Surrogate-model predictions

Task: estimate the ML-estimated HSE06 result for one Si atom in place of a host Hf atom immediately neighbouring B occupying one Hf site in Hf0.5Zr0.5O2 in hafnia's polar orthorhombic form, with Hf and Zr in alternate (001) planes.
Answer: reaction energy gain for B_Hf(0) + Si_Hf(+1) → B_Hf–Si_Hf(+1) 0.94 eV

Task: estimate the surrogate HSE06 result for a complex of Sc at a site normally held by Si and interstitial Cr at nearest-neighbour separation in α-quartz SiO2.
Answer: binding energy (positive if they attract) (Sc_Si(-1) + Cr_i(+1) → Sc_Si–Cr_i(0)) 1.56 eV

Task: estimate the estimated HSE06 result for a nearest-neighbor pair of an extra, interstitial Mn atom and Mg on the B site in bulk hexagonal BN.
Answer: pair binding energy (Mg_B(0) + Mn_i(+2) → Mg_B–Mn_i(+2)) 2.08 eV

Q: What does ML-estimated HSE06 give for Li on Si's site next to N on O's site in orthorhombic Si2N2O (remark: shallow levels aren't counted)?
A: The location of ε(-3/-4) above the valence band edge is 4.48 eV.

Q: What does ML-predicted r2SCAN give for C migration by the vacancy mechanism in Y3Al5O12 (Ia-3d) (garnet, on O's site, paired with a vacancy of O, charge -2)?
A: The migration barrier is 3.56 eV.

Task: estimate the ML-HSE06 result for a nearest-neighbor pair of interstitial Fe and Pd at a Si site in silicon.
Answer: complex binding energy with E_F at mid-gap 0.82 eV

Task: estimate the surrogate HSE06 result for a complex of silicon substituting for tin and interstitial manganese in litharge-type SnO.
Answer: neutral complex dissociation energy 0.5 eV

Task: estimate the estimated HSE06 result for a complex of the Li-on-Be substitution and a single P atom replacing Be at nearest-neighbour separation in wurtzite BeO (remark: shallow levels aren't counted).
Answer: transition level above valence band (-2/-4) 8.91 eV